Sr<sub>3</sub>Al<sub>2</sub>O<sub>6</sub> [R-3]
functional: ML-r2SCAN
remark: without LO-TO splitting
highest optical phonon frequency at Γ: 883 1/cm

AlTiPt<sub>2</sub> [P4/mmm], Al–Ti antisite pair, charge: 0
functional: ML-r2SCAN
energy required to interchange two atoms on nearby lattice sites: 0.76 eV

Sc<sub>4</sub>Fe<sub>4</sub>GeIr<sub>2</sub>Pt<sub>13</sub> [Pbam]
functional: ML-r2SCAN
predicted band gap E<sub>g</sub>: 0.00 eV

Ca3Co2O6 [P1], (1-10) surface
functional: ML-r2SCAN
hydrogen adsorption energy calculated with the r²SCAN functional: -1.60 eV

CuO(21-30) surface [P6<sub>3</sub>/mmc]
functional: ML-r2SCAN+U
surface energy: 0.98 J m⁻²

Li<sub>2</sub>MgMn<sub>5</sub>ZnO<sub>12</sub> [P2<sub>1</sub>3]
functional: ML-HSE06
predicted band gap E<sub>g</sub>: 2.22 eV

LiPrSe<sub>2</sub>(10-14) surface [R-3m]
functional: ML-r2SCAN+rVV10
remark: 4f levels left out
VBM depth below vacuum: 5.17 eV

NbV4WC4 [Cmcm]
functional: ML-r2SCAN
room-temperature resistivity: 30.7 uOhm cm

Sn<sub>3</sub>GeTe<sub>4</sub> [R-3m], point defect V<sub>Sn</sub><sup>0</sup>, Sn-rich
functional: ML-r2SCAN+rVV10
formation enthalpy: -0.05 eV

interface between Hf(0001) and CoSi<sub>2</sub>(110) (fluorite type)
functional: ML-r2SCAN+rVV10
remark: this method failed a lab check
interfacial work of separation: 4.46 J m⁻²

non-crystalline 65.2SnO<sub>2</sub>-19.6BaO-8.7Ga<sub>2</sub>O<sub>3</sub>-6.5WO<sub>3</sub> (mol%)
functional: ML-r2SCAN+rVV10
remark: a learned potential made the glass
Young modulus: 92 GPa

RuP<sub>3</sub> [C2/c]
functional: ML-HSEsol
remark: without LO-TO splitting
highest optical phonon frequency at Γ: 536 1/cm

body-centered tetragonal In, isolated Ru solute atom
functional: ML-r2SCAN
heat of solution with respect to the pure elemental solute: 1.27 eV

Al<sub>5</sub>C<sub>3</sub>O<sub>2</sub> [Cmcm]
functional: ML-r2SCAN+rVV10
predicted band gap E<sub>g</sub>: 0.00 eV

junction between GaAs and Ga<sub>0.0625</sub>In<sub>0.9375</sub>P, strained to InP (001)
functional: ML-HSE06 with spin–orbit coupling
remark: this method failed a lab check
band offset VBM(GaAs) − VBM(In<sub>0.9375</sub>Ga<sub>0.0625</sub>P): 0.59 eV

Pt [Fm-3m], dilute Au solute
functional: ML-r2SCAN
heat of solution with respect to the pure elemental solute: 0.22 eV

Ca<sub>2</sub>Si<sub>4</sub>Ir<sub>7</sub>Ru<sub>7</sub> [I4/mmm]
functional: ML-r2SCAN+rVV10
G: 100 GPa

B2 ErMg(100) on top of tetragonal ZnF<sub>2</sub>(100)
functional: ML-r2SCAN+rVV10 with HSE06 band edges
remark: this method failed a lab check; 4f levels left out
n-type barrier height: 0.51 eV

Hf3Sc4Al2O15 [R3], interstitial Hf
functional: ML-HSE06
remark: further charges may be stable
(0/+) thermodynamic transition level above the valence band edge: 5.25 eV

Li<sub>4</sub>Nb<sub>4</sub>MnMo<sub>4</sub>B<sub>27</sub> [P31m]
functional: ML-r2SCAN
ΔE<sub>f</sub>: -0.51 eV/atom

YC<sub>2</sub>/AlN(000-1) metal-semiconductor junction
functional: ML-r2SCAN with HSE06 band edges
remark: this method failed a lab check
n-type barrier height: 2.65 eV

Ca<sub>3</sub>Mg<sub>4</sub>Pt<sub>3</sub>Au<sub>5</sub> [R3m]
functional: ML-r2SCAN
ΔE<sub>f</sub>: -0.76 eV/atom

YP [Fm-3m]
functional: ML-r2SCAN
remark: without LO-TO splitting
highest optical phonon frequency at Γ: 223 1/cm

Na3TlIn2 [Fd-3m], neutral Tl vacancy, Tl-rich
functional: ML-r2SCAN+rVV10
formation enthalpy: 0.86 eV

BaRaAs<sub>2</sub> [P-62m]
functional: ML-HSE06
ion-clamped dielectric constant: 6.96

In0.1875Ga0.8125As0.0625Sb0.9375/AlAs on GaSb(110)
functional: ML-HSE06 with spin–orbit coupling
remark: this method failed a lab check
band offset VBM(In<sub>0.1875</sub>Ga<sub>0.8125</sub>As<sub>0.0625</sub>Sb<sub>0.9375</sub>) − VBM(AlAs): 0.92 eV

Ca<sub>3</sub>Mn<sub>3</sub>N<sub>5</sub> [P-1], point defect Ca<sub>i</sub>
functional: ML-r2SCAN with HSE06 band edges
remark: further charges may be stable
(−/0) thermodynamic transition level above the valence band edge: 1.43 eV

Sr8Rh3IrO16 [I-4], neutral O vacancy, O-rich
functional: ML-r2SCAN
formation enthalpy: 2.77 eV

Ca<sub>2</sub>ZnSb<sub>2</sub> [P1]
functional: ML-r2SCAN+rVV10
remark: without LO-TO splitting
highest optical phonon frequency at Γ: 228 1/cm

LiCrHf<sub>2</sub>N<sub>4</sub> [Imma]
functional: ML-PBEsol
ΔE<sub>f</sub>: -1.31 eV/atom

P6/mmm ZrB2(10-11) on F-43m BAs(110)
functional: ML-r2SCAN+rVV10
remark: this method failed a lab check
interfacial work of separation: 2.30 J m⁻²

Zr<sub>6</sub>Ru<sub>7</sub>Be(02-21) surface [R-3]
functional: ML-r2SCAN
surface energy: 2.57 J m⁻²